At the ML-r²SCAN with HSE06 band edges level, Ti3Ir on a GaN(0001) substrate (remark: this method failed a lab check) shows an n-type Schottky barrier height of 0.48 eV.

At the ML-r²SCAN with HSE06 band edges level, VRh3 on InAlAs2(001) (remark: this method failed a lab check) shows an n-type Schottky barrier height of 0.67 eV.

At the ML-r²SCAN with HSE06 band edges level, YZn on GaN(0001) (remark: this method failed a lab check) shows an n-type Schottky barrier height of 0.82 eV.

At the ML-r²SCAN with HSE06 band edges level, C49-TiSi2 on H-terminated diamond(111) (remark: this method failed a lab check) shows an n-type Schottky barrier height of 4.75 eV.